Estimates, from a fitted model

For each compound: ML-estimated elastic constant C33 [GPa]; ML-estimated modulus of rigidity [GPa]
Ga<sub>0.34</sub>Y<sub>0.66</sub>N: 262 72
Rb0.42K1.58MnCl4: 40.2 11.0
NaNd3CrH9O11: 112 31.9
Sb<sub>0.25</sub>Nb<sub>0.75</sub>O<sub>2</sub>: 226 61
Mn<sub>0.95</sub>Co<sub>0.05</sub>: 180 76
ClFNi: 46.9 23.6
hexagonal Ga<sub>6</sub>Li (No. 191): 114 28.7
FeH<sub>10</sub>Mg<sub>4</sub>: 119 48.2
LiAlS<sub>2</sub> (lithium aluminum disulfide): 71 23.4
AlPtSn: 186 41.1
Br<sub>3</sub>KNi: 41.7 8.8
Zn0.96Ca0.04: 142 46.2
KMgCl3: 58 15.5
Dy0.9Er0.1: 74 24.4
F<sub>3</sub>H: 16.9 4.68
rhombohedral C<sub>2</sub>MgO<sub>6</sub>Sr (No. 148): 98 40.8
Mo<sub>5</sub>P<sub>2</sub>Si: 391 118
Ge<sub>0.03</sub>PbMo<sub>0.97</sub>O<sub>3</sub>: 217 58
tetragonal Pt<sub>3</sub>Si (No. 140): 314 67
Na2.8Li0.2N: 57 13.9
Yb3FeNi7: 191 47.3
F<sub>2</sub>: 11.0 3.52
Ba3CrBr3Cl6: 48.7 11.9
rhombohedral FeO<sub>3</sub>P (No. 167): 129 46.2